ML estimates (not simulated directly):

ML-r2SCAN meta-GGA predicts that PtNaAsS4 (space group I4/mcm) (remark: without LO-TO splitting) has a highest optical phonon frequency at Γ of 440 cm-1.
ML-r2SCAN meta-GGA predicts that the SbInO4 (10-2) surface (space group P21/c) has an E_surf of 1.32 J m-2.
ML-HSE06 hybrid DFT gives the double perovskite CaBa2TeO6 (111) surface (from the bulk band edges) an ionization potential of 4.10 eV.
ML-r²SCAN+rVV10 gives the Zn2Be2TeS3 (041) surface (space group Pbam) an ionization potential of 6.10 eV.
ML-G0W0 with spin-orbit coupling predicts that IrSnSe (space group P21/c) has a predicted band-gap energy of 0.80 eV.
ML-HSE06 with spin–orbit coupling predicts that the InAs/In0.5Ga0.5As0.375Sb0.625 interface, (001) orientation, at the in-plane lattice constant of In0.125Al0.875Sb (remark: this method failed a lab check) has a band offset CBM(second layer) − CBM(first layer) of 0.40 eV.
ML-r2SCAN meta-GGA gives MgInFe4AgSe9 (space group Fmm2) (at 300 K) a lattice contribution to thermal conductivity in the isotopically pure limit of 1.50 W/(m K).
ML-r²SCAN+rVV10 gives chromium(VI) oxide (space group P21/m) an average linear thermal expansion coefficient at room temperature of 22.2 ×10⁻⁶ K⁻¹.
ML-r2SCAN meta-GGA gives the MgAgPS4 (120) surface (space group Pna21) an ionization potential of 5.98 eV.
ML-r²SCAN+D3 gives amorphous Ge31Si30Te39 (remark: a learned potential made the glass) a ΔEf of 0.07 eV atom⁻¹.
ML-HSE06 hybrid DFT predicts that a vacancy on the sulfur sublattice (VS) in CuAlSeS (space group P2) (remark: further charges may be stable) has a (0/-1) thermodynamic transition level above the valence band edge of 1.92 eV.
ML-r2SCAN meta-GGA predicts that the Rh2Ti (112) surface (space group I41/amd) has an E_vac − EF of 4.40 eV.
ML-HSE06 on a learned potential's paths predicts that vacancy-mediated calcium self-diffusion in calcium tungsten oxide (space group P2/c) (ion charge: 2, path: the easiest) has a diffusion barrier of 1.40 eV.
ML-r2SCAN meta-GGA gives a neutral vacancy on the oxygen sublattice (VO) in ZnMg2O3 (space group I4/mmm) (oxygen chemical potential at its upper limit) an energy of formation of 5.60 eV.
ML-r2SCAN meta-GGA gives TaSnGaO6 (space group P-1) an optical dielectric constant calculated with r2SCAN of 4.47.
ML-r2SCAN meta-GGA gives CaGdFe2SiAsRu5 (space group Cmcm) a ħω_p of 2.74 eV.
ML-r²SCAN+rVV10 predicts that Y2OS2 (space group Immm) has a shear modulus of 35.6 GPa.
ML-r²SCAN+rVV10 gives amorphous Mg58N28H14 (2.370 g/cc) (remark: a learned potential made the glass) an energy of formation of -0.57 eV atom⁻¹.
ML-r2SCAN meta-GGA gives NbBaO2N (space group P4mm) a me* of 0.55 m_e.
ML-r²SCAN+rVV10 with HSE06 band edges predicts that hexagonal BN(0001) on top of Zn2SnO4(101) [spinel (111)] has a band offset VBM(film) − VBM(substrate) of -1.03 eV.
ML-HSE06 with spin–orbit coupling gives Zn0.25Cd0.5625Mg0.1875Se/Al0.4375Ga0.5625As on GaAs0.6875Sb0.3125(110) (remark: this method failed a lab check) a band offset CBM(second layer) − CBM(first layer) of 0.45 eV.
ML-r2SCAN meta-GGA predicts that AgSbSeS (space group R3m) (temperature: 300 K) has a lattice contribution to thermal conductivity in the isotopically pure limit of 0.56 W/(m K).
ML-r2SCAN meta-GGA gives the (211) surface of La2Co2In (space group P4/mbm) an E_vac − EF of 3.05 eV.
ML-r²SCAN+rVV10 predicts that amorphous S28In6Se66 (remark: a learned potential made the glass) has an elastic modulus (E) of 12.7 GPa.
ML-r²SCAN+rVV10 gives NiWO4(120) on top of Dy2O3(110) (remark: this method failed a lab check) an interface separation energy of 1.83 J m-2.
ML-r²SCAN with HSE06 band edges gives the α-FeSi2/6H-SiC(000-1) metal-semiconductor junction (remark: this method failed a lab check) an electron injection barrier of 0.86 eV.
ML-RPBE predicts that the Sr6C5N (20-1) surface (space group C2/m) has a N adsorption energy (RPBE) of -0.10 eV.
ML-r²SCAN+rVV10 gives amorphous Te62Nb36Ti2 oxide (remark: a learned potential made the glass) an energy of formation of -1.82 eV atom⁻¹.
ML-r2SCAN meta-GGA gives amorphous 81SiO2-19Y2O3 (mol%) (remark: a learned potential made the glass) a static dielectric constant ε0 of 7.8.
ML-r2SCAN meta-GGA predicts that the Sn3Mg2Sb2O13 (101) surface (space group C2) has an ionization potential of 7.18 eV.
ML-r²SCAN+D4 gives the Pr2CF2 (01-13) surface (space group P-3m1) an E_surf of 0.82 J m-2.
ML-r²SCAN+rVV10 with HSE06 band edges gives Hf2N2S(0001) on top of CdCl2(0001) a band offset VBM(film) − VBM(substrate) of 3.20 eV.